Estimates, from a fitted model

ML-estimated Young's modulus [GPa]:
Ti0.3Nb0.7C | 500
LiHoGe | 120
Si3SbPS10 | 28.0
Fe4SiO8 | 166
Fe6Mo7 | 271
Hf3Mn3Ge4C2 | 205
hexagonal AlMo2C (P63/mmc) | 282
Al0.3NbB1.7 | 462
Fe0.9Ni0.1 | 182
In4Se2.76S0.24 | 46.0
hexagonal Ni1.82Rh0.18P (P-62m) | 163
Sm2Co3Ho9 | 55
ZrTiSnN | 193
CrFe3Ni9 | 226
Hf2TlC | 213
Fe1.97Ru0.03P | 244
AlSi2Ag3 | 106
SnGeO4 | 291
CoB6 | 352
Ho0.6Sc0.4PO4 | 180
CaNi2Ga8 | 109
SmEuTlH2N2 | 72
cubic AlFe2Co (Fm-3m) | 226
hexagonal Mo3AlLaN (P63/mmc) | 215
Cr0.1Ta0.9C0.99 | 498
CsF5Zr | 31.3
Ti2IrO (P63/mmc) | 251
Ti4ZrS4N | 201
Zr4HfC4N | 425
Ca2Si2GeC2 | 130
Ho0.85Tb0.15 | 62
Sr7MgSi4 | 53